Estimated by a model fitted to DFT

Task: estimate the ML-estimated r2SCAN+rVV10 result for orthorhombic perovskite-structured LaInO₃(010) covered by Pb(111) (remark: this method failed a lab check: a work of adhesion's change between two substrates).
Answer: work of separation (WoS) 1.76 J/m²

Q: What does ML-estimated r2SCAN+rVV10 give for hexagonal Ho(0001) with a tetragonal HfSiS(001) overlayer?
A: The work of interfacial separation is 1.81 J/m².

Q: What does ML-estimated r2SCAN+rVV10 give for cubic Si(110) with a tetragonal RuO₂(100) overlayer (remark: this method failed a lab check: work of separation)?
A: The work of interfacial separation is 3.81 J/m².

Task: estimate the ML-estimated r2SCAN+rVV10 result for Pm-3m MgAg(110) on F-43m NbFeSb(110) (remark: this method failed a lab check: work of separation).
Answer: work of interfacial separation 2.27 J/m²

Task: estimate the ML-estimated r2SCAN+rVV10 result for hexagonal Ti₂InN(0001) with a cubic HoMg(100) overlayer.
Answer: work of interfacial separation 3.08 J/m²

Q: What does ML-estimated r2SCAN+rVV10 give for hexagonal ThNi₂(101̄1) with a cubic HfW₂(100) overlayer?
A: The work of interfacial separation is 4.34 J/m².

Q: What does ML-estimated r2SCAN+rVV10 give for Fd-3m Si(100) on R-3m CdCN2(11-20)?
A: The work of interfacial separation is 1.63 J/m².

Task: estimate the ML-estimated r2SCAN+rVV10 result for trigonal MgAl₂C₂(0001) with a tetragonal ZrSiO₄(100) overlayer.
Answer: work of interfacial separation 1.3 J/m²

Q: What does ML-estimated r2SCAN+rVV10 give for tetragonal Sm₂O₂Te(101) with a cubic Co₂MnAl(111) overlayer (remark: this method failed a lab check: work of separation)?
A: The work of interfacial separation is 2.12 J/m².

Q: What does ML-estimated r2SCAN+rVV10 give for cubic Bi₄Si₃O₁₂(100) with a cubic Pt(111) overlayer (remark: this method failed a lab check: work of separation)?
A: The work of interfacial separation is 1.26 J/m².

Q: What does ML-estimated r2SCAN+rVV10 give for cubic RbBr(100) with a cubic ZrIr₃(100) overlayer (remark: this method failed a lab check: work of separation)?
A: The work of interfacial separation is 0.51 J/m².

Task: estimate the ML-estimated r2SCAN+rVV10 result for cubic SrMg(100) with a rhombohedral B₁₃C₂(0001) overlayer.
Answer: work of interfacial separation 2.94 J/m²

Q: What does ML-estimated r2SCAN+rVV10 give for cubic BeTe(100) with a cubic Ir(111) overlayer (remark: this method failed a lab check: work of separation)?
A: The work of interfacial separation is 2.3 J/m².

Task: estimate the ML-estimated r2SCAN+rVV10 result for tetragonal Ti₅Si₄(001) with a cubic MgPd(110) overlayer.
Answer: work of interfacial separation 2.39 J/m²

Q: What does ML-estimated r2SCAN+rVV10 give for tetragonal MnAl(001) with a cubic YPt₃(100) overlayer?
A: The work of interfacial separation is 5.16 J/m².

Q: What does ML-estimated r2SCAN+rVV10 give for hexagonal V₂GaC(101̄0) with a cubic Th(110) overlayer?
A: The work of interfacial separation is 2.54 J/m².

Q: What does ML-estimated r2SCAN+rVV10 give for cubic OsSi(100) with a cubic Li(110) overlayer (remark: this method failed a lab check: work of separation)?
A: The work of interfacial separation is 2.62 J/m².

Task: estimate the ML-estimated r2SCAN+rVV10 result for orthorhombic LaOS(111) with a cubic Au(100) overlayer (remark: this method failed a lab check: work of separation).
Answer: work of interfacial separation 0.86 J/m²

Q: What does ML-estimated r2SCAN+rVV10 give for tetragonal La₂BiO₂(101) with an orthorhombic ZrSi₂(010) overlayer?
A: The work of interfacial separation is 1.88 J/m².

Q: What does ML-estimated r2SCAN+rVV10 give for hexagonal CaIn₂P₂(0001) with an orthorhombic GeS(001) overlayer?
A: The work of interfacial separation is 0.89 J/m².

Q: What does ML-estimated r2SCAN+rVV10 give for cubic GaN(111)A with a cubic Co₂MnSn(111) overlayer (remark: this method failed a lab check: work of separation)?
A: The work of interfacial separation is 3.77 J/m².

Q: What does ML-estimated r2SCAN+rVV10 give for trigonal Ac₂O₃(011̄1) with a cubic DyH₂(111) overlayer (remark: this method failed a lab check: work of separation)?
A: The work of interfacial separation is 0.91 J/m².

Q: What does ML-estimated r2SCAN+rVV10 give for trigonal Sc₂C(0001) with a tetragonal MoSi₂(110) overlayer?
A: The work of interfacial separation is 3.39 J/m².

Task: estimate the ML-estimated r2SCAN+rVV10 result for P63/mmc InSe(0001) on Pnma YCuS2(001).
Answer: work of interfacial separation 0.3 J/m²